Machine-learning estimates, not calculations

{"formula": "corundum (alumina)", "case": "Ge_{Al}-Be_{Al} associate", "xc": "ML-estimated HSE06", "remark": "shallow levels aren't counted", "(2+/1+) CTL above the VBM [eV]": 0.46}
{"formula": "zinc telluride", "sg": "F4̄3m", "case": "Nb_{Zn}-Al_{Zn} associate", "xc": "ML-estimated HSE06", "binding energy for (Al_{Zn}–Nb_{Zn})¹⁺ from Al_{Zn}¹⁺ + Nb_{Zn}⁰ (> 0 is attractive) [eV]": 0.11}
{"formula": "diamond cubic silicon", "case": "Mnᵢ-In_{Si} associate", "xc": "surrogate HSE06", "binding energy for neutral defects (> 0 is attractive) [eV]": 1.54}
{"formula": "beta-Ga2O3", "sg": "C2/m", "case": "Ca on Ga's site next to interstitial N", "xc": "ML-HSE06", "binding energy for (Ca_{Ga}–Nᵢ)²⁺ from Ca_{Ga}⁰ + Nᵢ²⁺ (> 0 is attractive) [eV]": 0.83}
{"formula": "monoclinic hafnium oxide", "sg": "P2₁/c", "case": "Sn_{Hf}-Be_{Hf} associate", "xc": "ML-predicted HSE06", "binding energy for (Be_{Hf}–Sn_{Hf})²⁺ from Be_{Hf}²⁺ + Sn_{Hf}⁰ (> 0 is attractive) [eV]": 0.38}
{"formula": "CuAu-type InGaAs₂", "case": "Cuᵢ-Fe_{In} associate, an ordered alloy", "xc": "estimated HSE06", "binding energy for (Fe_{In}–Cuᵢ)¹⁺ from Fe_{In}⁰ + Cuᵢ¹⁺ (> 0 is attractive) [eV]": 0.24}
{"formula": "InGaZnO4", "sg": "P2/m", "case": "Re migration by the interstitial mechanism, ordered crystalline, charge +2", "xc": "ML-estimated HSE06", "migration barrier [eV]": 1.11}
{"formula": "4H-SiC", "sg": "P63mc", "case": "Cl on Si's site next to interstitial Mn", "xc": "estimated HSE06", "remark": "shallow levels aren't counted", "(3+/2+) CTL below the CBM [eV]": 2.81}
{"formula": "A-type lanthanum oxide", "case": "Niᵢ-Cᵢ associate", "xc": "ML-predicted HSE06", "binding energy for neutral defects (> 0 is attractive) [eV]": 0.78}
{"formula": "bixbyite In2O3", "sg": "Ia-3", "case": "Fe on In's site next to Si on In's site", "xc": "estimated HSE06", "binding energy for Fermi level in the middle of the gap (> 0 is attractive) [eV]": 0.17}
{"formula": "copper", "sg": "Fm3̄m", "case": "vacancy-mediated vanadium diffusion on the Cu sublattice, fcc", "xc": "ML-predicted r2SCAN", "migration barrier [eV]": 0.73}
{"formula": "calcium fluoride", "sg": "Fm3̄m", "case": "Niᵢ-Sc_{Ca} associate", "xc": "surrogate HSE06", "binding energy for (Sc_{Ca}–Niᵢ)⁰ from Sc_{Ca}⁰ + Niᵢ⁰ (> 0 is attractive) [eV]": 0.64}
{"formula": "2H-aluminum nitride", "case": "Feᵢ-As_{Al} associate", "xc": "ML-estimated HSE06", "binding energy for (As_{Al}–Feᵢ)⁴⁺ from As_{Al}²⁺ + Feᵢ²⁺ (> 0 is attractive) [eV]": -2.01}
{"formula": "HZO", "sg": "Pc", "case": "V_{Zr}-La_{Hf} associate, an ordered alloy", "xc": "surrogate HSE06", "binding energy for (La_{Hf}–V_{Zr})⁰ from La_{Hf}⁰ + V_{Zr}⁰ (> 0 is attractive) [eV]": 1.34}
{"formula": "zinc-blende GaP", "sg": "F-43m", "case": "La on Ga's site next to S on P's site", "xc": "ML-predicted HSE06", "binding energy for Fermi level at the valence band maximum (> 0 is attractive) [eV]": 0.24}
{"formula": "wurtzite ZnO", "sg": "P63mc", "case": "C on O's site next to Nb on Zn's site", "xc": "ML-estimated HSE06", "remark": "shallow levels aren't counted", "(2+/1+) CTL above the VBM [eV]": 1.94}
{"formula": "cubic zinc selenide", "case": "Feᵢ-Zr_{Zn} associate", "xc": "ML-estimated HSE06", "binding energy for neutral defects (> 0 is attractive) [eV]": 0.44}
{"formula": "zinc sulfide", "sg": "F4̄3m", "case": "Teᵢ diffusion, zinc-blende, 1+ charge state", "xc": "ML-estimated HSE06", "migration barrier [eV]": 0.91}
{"formula": "SnO", "sg": "P4/nmm", "case": "I migration by the interstitial mechanism, tetragonal, charge +1", "xc": "estimated r2SCAN", "migration barrier [eV]": 0.66}
{"formula": "wurtzite gallium nitride", "case": "Feᵢ-C_{Ga} associate", "xc": "ML-estimated HSE06", "remark": "shallow levels aren't counted", "(1+/0) CTL above the VBM [eV]": 3.12}
{"formula": "zirconia", "sg": "P2₁/c", "case": "Asᵢ diffusion, monoclinic, 1+ charge state", "xc": "ML-estimated r2SCAN", "migration barrier [eV]": 2.73}
{"formula": "tantalum carbide", "sg": "Fm3̄m", "case": "Fᵢ diffusion, rock-salt", "xc": "ML-estimated r2SCAN", "migration barrier [eV]": 1.34}
{"formula": "2H-molybdenum disulfide", "case": "Sn_{Mo}-Sn_{Mo} associate", "xc": "ML-predicted HSE06", "binding energy for neutral defects (> 0 is attractive) [eV]": 0.04}
{"formula": "cubic ceria", "case": "Naᵢ-As_{O} associate", "xc": "ML-predicted HSE06", "binding energy for (As_{O}–Naᵢ)⁸⁺ from As_{O}⁷⁺ + Naᵢ¹⁺ (> 0 is attractive) [eV]": -0.57}
{"formula": "β-Si3N4", "sg": "P63/m", "case": "Ca on Si's site next to a vacancy of Si", "xc": "ML-HSE06", "remark": "shallow levels aren't counted", "(0/1-) CTL above the VBM [eV]": 1.74}
{"formula": "alpha-quartz SiO2", "sg": "P3221", "case": "Te on O's site next to interstitial Na", "xc": "estimated HSE06", "binding energy for (Te_{O}–Naᵢ)¹⁻ from Te_{O}⁰ + Naᵢ¹⁻ (> 0 is attractive) [eV]": 1.72}
{"formula": "α-quartz germanium dioxide", "sg": "P3₁21", "case": "W_{Ge}-C_{O} associate", "xc": "surrogate HSE06", "remark": "shallow levels aren't counted", "(4+/2+) CTL above the VBM [eV]": 0.8}
{"formula": "MgO", "sg": "Fm-3m", "case": "vacancy of O next to a vacancy of O", "xc": "estimated HSE06", "remark": "shallow levels aren't counted", "(4+/3+) CTL above the VBM [eV]": 1.9}
{"formula": "rhombohedral LaAlO3", "sg": "R-3c", "case": "Ag on La's site next to P on O's site", "xc": "surrogate HSE06", "binding energy for Fermi level at the valence band maximum (> 0 is attractive) [eV]": 1.53}
{"formula": "cubic Y2O3", "sg": "Ia-3", "case": "P on Y's site next to interstitial Na", "xc": "ML-estimated HSE06", "remark": "shallow levels aren't counted", "(1-/3-) CTL above the VBM [eV]": 5}
{"formula": "cubic diamond (carbon)", "case": "Cuᵢ-S_{C} associate", "xc": "estimated HSE06", "remark": "shallow levels aren't counted", "(2+/1+) CTL above the VBM [eV]": 0.74}
{"formula": "aluminum arsenide", "sg": "F4̄3m", "case": "Auᵢ diffusion, zinc-blende, 1+ charge state", "xc": "ML-predicted r2SCAN", "migration barrier [eV]": 0.44}